Estimates for ideal, clean interfaces

| crystal | method | remark | W$_{sep}$ [J/m2] |
|---|---|---|---|
| tetragonal NbTe$_4$ (100)/orthorhombic CaBr$_2$ (010) interface | ML-predicted r2SCAN+rVV10 | this method failed a lab check: work of separation | 0.2 |
| P-3m1 CaZn2As2(0001) on R-3m RbNdO2(0001) | ML-predicted r2SCAN+rVV10 | - | 0.42 |
| Re (0001) on CeO$_2$ (110) (fluorite type) | ML-predicted r2SCAN+rVV10 | this method failed a lab check: a work of adhesion's change between two substrates | 1.82 |
| Pm-3m Pd3Sn(110) on F-43m AlAs(110) | ML-predicted r2SCAN+rVV10 | this method failed a lab check: work of separation | 2.05 |
| hexagonal TaB$_2$ (10-12)/cubic CoSi$_2$ (110) interface | ML-predicted r2SCAN+rVV10 | - | 3.55 |
| hexagonal Re (0001)/cubic DyH$_2$ (111) interface | ML-predicted r2SCAN+rVV10 | - | 2.86 |
| cubic MgPd (110)/rhombohedral Y$_2$C (0001) interface | ML-predicted r2SCAN+rVV10 | - | 2.39 |
| tetragonal WSi$_2$ (110)/tetragonal K$_2$MgH$_4$ (001) interface | ML-predicted r2SCAN+rVV10 | this method failed a lab check: work of separation | 1.12 |
| hexagonal Nd (0001)/hexagonal Hf$_5$Si$_3$ (0001) interface | ML-predicted r2SCAN+rVV10 | - | 2.68 |
| hexagonal MoC (10-10)/cubic Ni$_3$Ge (110) interface | ML-predicted r2SCAN+rVV10 | - | 4.77 |
| cubic LaPd$_3$ (100)/triclinic Nb$_2$Se$_9$ (001) interface | ML-predicted r2SCAN+rVV10 | this method failed a lab check: work of separation | 2.31 |
| tetragonal NbPd$_3$ (112)/orthorhombic SrCaGe (001) interface | ML-predicted r2SCAN+rVV10 | this method failed a lab check: work of separation | 2.05 |
| Pnma Ni2Ge(100) on I4/mcm Ir3Si(001) | ML-predicted r2SCAN+rVV10 | - | 4.2 |
| P63/m Nb3Se4(10-10) on Im-3m Mo(110) | ML-predicted r2SCAN+rVV10 | - | 2.11 |
| α-V$_3$S (110)/orthorhombic SrSi$_6$N$_8$ (100) interface | ML-predicted r2SCAN+rVV10 | this method failed a lab check: work of separation | 2.55 |
| cubic ZnSe (110)/tetragonal MgSiAs$_2$ (001) interface | ML-predicted r2SCAN+rVV10 | - | 0.78 |
| TaN (11-20) (P-62m)/rhombohedral PdCoO$_2$ (01-12) interface | ML-predicted r2SCAN+rVV10 | - | 2.39 |
| Ni (111) on Al-terminated Ti$_2$AlN (0001) (211 MAX type) | ML-predicted r2SCAN+rVV10 | this method has passed no lab check, and failed one on pairs that react | 4.45 |
| Pm-3m SrMg(100) on Pbam Ru5Si3(010) | ML-predicted r2SCAN+rVV10 | - | 3.02 |
| orthorhombic BiTi$_8$O$_7$ (010)/tetragonal TaMoN (001) interface | ML-predicted r2SCAN+rVV10 | - | 1.99 |
| tetragonal NbPd$_3$ (001)/pyrite-type RuTe$_2$ (100) interface | ML-predicted r2SCAN+rVV10 | this method failed a lab check: work of separation | 2.76 |
| Rh (001) on Ni$_2$Si (101) (Co2Si type) | ML-predicted r2SCAN+rVV10 | this method has passed no lab check, and failed one on pairs that react | 4.63 |
| hexagonal Ti$_2$InN (0001)/orthorhombic BaPd (010) interface | ML-predicted r2SCAN+rVV10 | - | 1.46 |
| P-AuBr (001)/tetragonal Cu$_2$CdGeSe$_4$ (001) interface | ML-predicted r2SCAN+rVV10 | - | 0.31 |
| C15 NdMg$_2$ (111)/orthorhombic YFeO$_3$ (110) interface | ML-predicted r2SCAN+rVV10 | this method failed a lab check: work of separation | 2.93 |
| CsCl-type LiTl (111)/orthorhombic IrSi (101) interface | ML-predicted r2SCAN+rVV10 | - | 1.93 |
| tetragonal CdGeAs$_2$ (100)/cubic SrTiO$_3$ (100) interface | ML-predicted r2SCAN+rVV10 | - | 0.72 |
| orthorhombic Ca$_2$Sn (001)/cubic Si (100) interface | ML-predicted r2SCAN+rVV10 | - | 1.79 |
| hexagonal Hf$_5$Ge$_3$ (10-10)/fcc Au (100) interface | ML-predicted r2SCAN+rVV10 | - | 3.79 |
| A15 Nb$_3$Au (111)/orthorhombic Cu$_2$SnTe$_3$ (101) interface | ML-predicted r2SCAN+rVV10 | - | 2.6 |
| B2 VTc (100)/spinel MgSc$_2$S$_4$ (100) interface | ML-predicted r2SCAN+rVV10 | this method failed a lab check: work of separation | 1.91 |
| Pm-3m NiAl(110) on Pnnm PtO2(010) | ML-predicted r2SCAN+rVV10 | this method failed a lab check: work of separation | 3.14 |